Machine-learning estimates, not calculations

| compound | functional | W_sep [J/m2] |
|---|---|---|
| TiSi2(001) [Cmcm]/Y2C3(110) [I-43d] interface | estimated r²SCAN+rVV10 | 2.28 |
| R-3m GeSb2Te4(0001) on Fm-3m ZrO2(110) | estimated r²SCAN+rVV10 | 0.45 |